Estimated by a model fitted to DFT

| Crystal | Method | Remark | Work of separation W_sep [J m⁻²] |
|---|---|---|---|
| BaNb₄O₆(100) on VFeSb(100) | ML-estimated r2SCAN+rVV10 | this method failed a lab check: work of separation | 2.76 |
| Fm-3m Rh(110) on Pnnm InS(100) | ML-estimated r2SCAN+rVV10 | this method failed a lab check: work of separation | 2.34 |
| Na₂O(110) on cubic La₂O₃(110) | ML-estimated r2SCAN+rVV10 | - | 1.67 |
| Fm-3m HfB12(100) on P-43m Cu3TaS4(110) | ML-estimated r2SCAN+rVV10 | this method failed a lab check: work of separation | 1.24 |